# Learned estimates of DFT results (not calculations)

| Compound | Space group | Case | Theory | Remark | Result |
|---|---|---|---|---|---|
| interface of In₀.₂₅Ga₀.₇₅As₀.₄₃₇₅P₀.₅₆₂₅ with InAs (substrate: GaAs(001)) | - | - | ML-HSE06+SOC | this method failed a lab check | electron barrier from the first layer into the second -0.68 eV |
| rhombohedral Ga₄In₃AlSb₈(112̄0) | R3m, rhombohedral | from the bulk band edges | ML-HSE | - | ionization potential 4.76 eV |
| trigonal In₆ZnSiAs₂Te₉ | P3m1, trigonal | - | ML-r²SCAN+rVV10 | - | static dielectric constant 12.3 |
| tetragonal AlLaO₃ | I4/mcm, tetragonal | - | ML-r²SCAN | - | mean lattice thermal conductivity with one isotope of each element at 300 K by the Boltzmann equation in r2SCAN 10.5 W/(m K) |
| tetragonal IrRh₁₂Fe₃ | P4/mmm, tetragonal | - | ML-r²SCAN | - | plasma frequency 4.40 eV |
| ZnO/In0.125Al0.875N on GaN(0001) | - | - | ML-HSE06+SOC | this method failed a lab check | electron barrier from the first layer into the second 1.04 eV |
| interface of K₀.₅Na₀.₅Ta₀.₇₅Sb₀.₂₅O₃ with KSbO₃ (substrate: Ba₀.₅Pb₀.₅TiO₃(001)) | - | - | an ML model of a dielectric-dependent hybrid+SOC | this method failed a lab check | electron barrier from the first layer into the second -2.88 eV |
| triclinic NiAl₂Ta₄O₁₃ | P1, triclinic | - | ML-r²SCAN | - | static dielectric constant 24.5 |
| Ti₂Ga/diamond(110) metal-semiconductor junction | - | - | ML-r²SCAN | - | interface energy 2.74 J/m² |
| monoclinic GaScLu₂O₆ | P2₁/c, monoclinic | - | ML-r²SCAN | - | bulk modulus 197 GPa |
| tetragonal AlGaAs₂(100) [zincblende (110)] on a tetragonal In₂S₃(001) substrate | - | - | ML-r²SCAN+rVV10 | this method failed a lab check | work of separation 1.09 J/m² |
| tetragonal Ag₂BaSiS₄(101) | I4̄2m, tetragonal | from the bulk band edges | ML-HSE | - | ionization potential 3.79 eV |
| amorphous Ti₀.₅₈Ga₀.₃₇Zn₀.₀₅Ox | - | - | ML-r²SCAN+rVV10 | a learned potential made the glass | Young's modulus 116 GPa |
| triclinic Y₃Hg₄F₁₇ | P1, triclinic | - | ML-r²SCAN | - | mean electron effective mass 0.66 electron masses |
| interface of ZnₓCd₁₋ₓSe (x = 0.4375) with Cd₀.₆₈₇₅Mg₀.₃₁₂₅S₀.₈₇₅Se₀.₁₂₅ (substrate: Zn₀.₆₂₅Cd₀.₃₇₅Se(001)) | - | - | ML-HSE06+SOC | this method failed a lab check | electron barrier from the first layer into the second 0.17 eV |
| TaGe₂/diamond(110) metal-semiconductor junction | - | - | ML-r²SCAN | - | interface energy 4.01 J/m² |
| Bi₂Se₃ monolayer in contact with Cr(110) | - | - | ML-r²SCAN+rVV10 with HSE06 band edges | this method failed a lab check | electron barrier -0.47 eV |
| monoclinic Nb₃N₂(001) | C2/m, monoclinic | - | ML-r²SCAN | - | work function 3.56 eV |
| amorphous Ga–Ge–Se (14 at.% Ga, 55 at.% Ge and 31 at.% Se) | - | - | ML-r²SCAN+rVV10 | a learned potential made the glass | formation energy -0.10 eV/atom |
| Pnma SrNbO3(100) on Pnma Bi2S3(100) | - | - | ML-r²SCAN+rVV10 with HSE06 band edges | this method failed a lab check | electron barrier -0.45 eV |
| NaCd2LaF8 | R-3 | - | ML-r²SCAN | - | hole mass 7.3 m_e |
| Be3Zn3Cd6Se4S8 | R3m | - | ML-r²SCANh | - | electronic permittivity 5.44 |
| amorphous Y₀.₅₃Al₀.₁₉Ga₀.₁₇Zr₀.₁₁Ox | - | - | ML-r²SCAN | a learned potential made the glass | static dielectric constant 16.3 |
| tetragonal Pt₇In₃Al₃Ca₂Ba₆ | I4̄, tetragonal | - | ML-r²SCAN | - | bulk modulus 49.6 GPa |